Estimates, from a fitted model

Table. ML-estimated lattice thermal conductivity [W/mK].
LuRuSb 4.63
Cu3GeP7 6.0
Ni3Cu2Se2 2.34
Ba2MoIrO6 4.77
Mn0.58Cu1.421As0.97Ag0.029 1.38
Cu0.009Li0.001Bi2Te2S 0.89
Al3As2P 40.1
Ce0.8645La0.0455Fe4Sb11.97 1.52